Task: estimate the ML-DFT-r2SCAN result for AcAg3Zn2 [Cmcm].
Answer: bulk modulus B 75 GPa

Q: What does ML-r2SCAN+rVV10 give for Li4Ca3O5 [R-3m]?
A: The bulk modulus B is 105 GPa.

Q: What does ML-DFT-r2SCAN give for Au9In7Th8 [F-43m]?
A: The bulk modulus B is 96 GPa.

Task: estimate the ML-DFT-r2SCAN result for Al3C4Hf6In2Ir2Ni4 [I4/mmm].
Answer: bulk modulus B 182 GPa

Q: What does ML-DFT-r2SCAN give for Co2Hf5Ir5Ni3Pt5 [P1]?
A: The bulk modulus B is 237 GPa.

Q: What does ML-DFT-r2SCAN give for Ni2SnO5 [C2/c]?
A: The bulk modulus B is 189 GPa.

Task: estimate the ML-DFT-r2SCAN result for Rh3Zn13 [Amm2].
Answer: bulk modulus B 129 GPa

Q: What does ML-DFT-r2SCAN give for As2In5PTe3 [Cm]?
A: The bulk modulus B is 40.6 GPa.

Q: What does ML-DFT-r2SCAN give for La4PuSbSe4 [Pmmm]?
A: The bulk modulus B is 64 GPa.

Task: estimate the ML-r2SCAN+rVV10 result for Bi3CuGa2 [Imm2].
Answer: bulk modulus B 52 GPa

Q: What does ML-DFT-r2SCAN give for Ba3O9P2Zn [P63/mmc]?
A: The bulk modulus B is 94 GPa.

Q: What does ML-DFT-r2SCAN give for Ca3La14Ni7Pt7Si9 [R3m]?
A: The bulk modulus B is 76 GPa.